Estimates, from a fitted model

# ML-estimated E_g [eV]; ML-estimated volume per atom [Å³]; ML-estimated static dielectric constant
Zn0.6Hg0.4Se: 1.00, 24.8, 14.0
SrSc3AgS6: 1.99, 21.3, 15.5
BaCdS2O6: 4.96, 15.32, 8.7
CsCr0.2Fe0.8Se2O6: 2.51, 16.59, 9.8
P21/m RbHSe: 3.66, 27.9, 6.3
RbAsPbO4: 3.89, 17.79, 16.9
Cu2SnS2.77Se0.23 (No. 9): 1.05, 20.3, 13.7
InAlSe3: 2.33, 26.6, 10.4
GeLi2S4Sn: 2.40, 20.7, 21.3
MgPAg (No. 9): 0.82, 18.07, 21.7
MgBiO3: 2.14, 12.41, 21.4
GdYO3: 5.80, 14.51, 20.0
AsP0.15: 0.44, 22.0, 20.4
Bi0.1P0.9: 0.46, 20.7, 18.6
Ba3Lu0.94Yb0.06B3O9: 5.24, 13.90, 11.0
zinc nitride fluoride (Zn2NF): 3.28, 13.10, 10.1